Machine-learning estimates, not calculations

ML-predicted r2SCAN+rVV10 run on film of tetragonal Ta3B2 (110) on hexagonal Pd2Si (10-10) finished: ideal work of separation (W_sep) = 4.35 J/m²
ML-predicted r2SCAN+rVV10 run on film of tetragonal TaMoN (001) on B27-TiB (001) finished: ideal work of separation (W_sep) = 3.65 J/m²
ML-predicted r2SCAN+rVV10 run on film of α-MoB (001) on zinc-blende ZnTe (110) (remark: this method failed a lab check: work of separation) finished: ideal work of separation (W_sep) = 1.08 J/m²
ML-predicted r2SCAN+rVV10 run on film of monoclinic TiO (20-1) on orthorhombic OsAs2 (101) (remark: this method failed a lab check: work of separation) finished: ideal work of separation (W_sep) = 2.68 J/m²
ML-predicted r2SCAN+rVV10 run on film of tetragonal NbAs (001) on oP10-CrB4 (101) finished: ideal work of separation (W_sep) = 4.33 J/m²
ML-predicted r2SCAN+rVV10 run on Rh(001) on Sn-ended SrSnO3(010) (orthorhombic perovskite structure) (remark: this method failed a lab check: a work of adhesion's change between two substrates) finished: separation work = 2.32 J/m²
ML-predicted r2SCAN+rVV10 run on Pm-3m YMg(100) on P4/mbm Nb3Si2(111) finished: ideal work of separation (W_sep) = 2.89 J/m²
ML-predicted r2SCAN+rVV10 run on film of monoclinic Ir4Si5 (001) on hexagonal TaB2 (10-11) finished: ideal work of separation (W_sep) = 2.84 J/m²
ML-predicted r2SCAN+rVV10 run on I4/mmm Gd2BiO2(001) on P-4m2 Ga2AsP(100) [zincblende (110)] (remark: this method failed a lab check: work of separation) finished: ideal work of separation (W_sep) = 1.88 J/m²
ML-predicted r2SCAN+rVV10 run on film of tetragonal YSi2 (001) on α-BaCu2S2 (100) (remark: this method failed a lab check: work of separation) finished: ideal work of separation (W_sep) = 2.04 J/m²
ML-predicted r2SCAN+rVV10 run on P4/mmm TaRu(101) on P21/c Bi2O3(10-1) (remark: this method failed a lab check: work of separation) finished: ideal work of separation (W_sep) = 1.95 J/m²
ML-predicted r2SCAN+rVV10 run on Pm-3m PdCu3(100) on Fm-3m K2SnCl6(100) (remark: this method failed a lab check: work of separation) finished: ideal work of separation (W_sep) = 0.38 J/m²
ML-predicted r2SCAN+rVV10 run on film of δ-Ni2Si (001) on tetragonal TiAl3 (001) finished: ideal work of separation (W_sep) = 4.01 J/m²
ML-predicted r2SCAN+rVV10 run on film of hexagonal Tm (10-11) on cubic YSb (100) finished: ideal work of separation (W_sep) = 1.76 J/m²
ML-predicted r2SCAN+rVV10 run on film of orthorhombic Ag3Sn (001) on B2 TiRe (100) finished: ideal work of separation (W_sep) = 3.56 J/m²
ML-predicted r2SCAN+rVV10 run on film of hexagonal V2AlC (0001) on orthorhombic ZrSi (001) finished: ideal work of separation (W_sep) = 4.14 J/m²
ML-predicted r2SCAN+rVV10 run on film of hexagonal Ho (10-10) on trigonal B2O3 (01-11) (remark: this method failed a lab check: work of separation) finished: ideal work of separation (W_sep) = 1.33 J/m²
ML-predicted r2SCAN+rVV10 run on Zr (0001) deposited on NaTaO3 (120) (orthorhombic perovskite type) (remark: this method failed a lab check: a work of adhesion's change between two substrates) finished: separation work = 2.27 J/m²
ML-predicted r2SCAN+rVV10 run on film of orthorhombic CrSBr (001) on tetragonal RbAgO (101) finished: ideal work of separation (W_sep) = 0.28 J/m²
ML-predicted r2SCAN+rVV10 run on film of orthorhombic P (010) on cubic Li2Te (110) finished: ideal work of separation (W_sep) = 0.33 J/m²
ML-predicted r2SCAN+rVV10 run on film of cubic LuMg (110) on half-Heusler ZrCoBi (110) (remark: this method failed a lab check: work of separation) finished: ideal work of separation (W_sep) = 2.41 J/m²
ML-predicted r2SCAN+rVV10 run on film of TiSi2 (021) [Cmcm] on cubic LaRu2 (110) finished: ideal work of separation (W_sep) = 4.13 J/m²
ML-predicted r2SCAN+rVV10 run on film of orthorhombic SrSnO3 (010) on tetragonal BaWO4 (001) finished: ideal work of separation (W_sep) = 1.34 J/m²
ML-predicted r2SCAN+rVV10 run on C2/m NbTe2(10-1) on Fm-3m Ag(110) finished: ideal work of separation (W_sep) = 0.77 J/m²